These calculated values have been blurred a little, so none is exact.

With exchange and correlation described by approximate r2SCAN+rVV10 with HSE06 band edges, the electron barrier from the lower sheet into the upper for Sb2Te2Se on HfS3 is 0.3 eV.
In the case of lanthanum oxychloride/yttrium oxyiodide bilayer, the electron barrier from the lower sheet into the upper from approximate r2SCAN+rVV10 with HSE06 band edges is about 0.4 eV.
In the approximate r2SCAN+rVV10 with HSE06 band edges description of ZrSeS/hafnium trisulfide bilayer, the electron barrier from the lower sheet into the upper is -0.6 eV.
The table lists the approximate r2SCAN+rVV10 with HSE06 band edges electron barrier from the lower sheet into the upper for PbO on YOBr as 0.22 eV.
Next is lanthanum oxychloride/tungsten sulfoselenide bilayer, where approximate r2SCAN+rVV10 with HSE06 band edges puts the electron barrier from the lower sheet into the upper at about 2.0 eV.
Entry for titanium nitride bromide/In2Se3-tet bilayer (remark: unreliable, as it has next to no gap): approximate r2SCAN+rVV10 with HSE06 band edges electron barrier from the lower sheet into the upper = about -0.86 eV.
Within approximate r2SCAN+rVV10 with HSE06 band edges, the electron barrier from the lower sheet into the upper for hafnium nitride iodide/mercuric iodide bilayer comes to 0.16 eV.
Approximate r2SCAN+rVV10 with HSE06 band edges puts the electron barrier from the lower sheet into the upper for antimony triiodide/Bi₂Te₂S bilayer at 0.6 eV.
The approximate r2SCAN+rVV10 with HSE06 band edges data give the electron barrier from the lower sheet into the upper for WTeSe/tungsten diselenide bilayer as -0.4 eV.
Method: approximate r2SCAN+rVV10 with HSE06 band edges; property: electron barrier from the lower sheet into the upper; structure: MoSi₂N₄/hafnium nitride chloride bilayer; value: 0.29 eV.
With exchange and correlation described by approximate r2SCAN+rVV10 with HSE06 band edges, the electron barrier from the lower sheet into the upper for zirconium diselenide/tungsten ditelluride bilayer (remark: unreliable, as it has next to no gap) is about -1.47 eV.
Q: What is the approximate r2SCAN+rVV10 with HSE06 band edges electron barrier from the lower sheet into the upper for lanthanum oxychloride/magnesium chloride bilayer? A: -0.42 eV.
In the case of WTeSe on GaS, the electron barrier from the lower sheet into the upper from approximate r2SCAN+rVV10 with HSE06 band edges is -0.3 eV.
Approximate r2SCAN+rVV10 with HSE06 band edges electron barrier from the lower sheet into the upper for PtTeSe/molybdenum sulfide selenide bilayer: about 0.4 eV.
Q: What is the approximate r2SCAN+rVV10 with HSE06 band edges electron barrier from the lower sheet into the upper for hafnium trisulfide/hafnium disulfide bilayer? A: 0.00 eV.
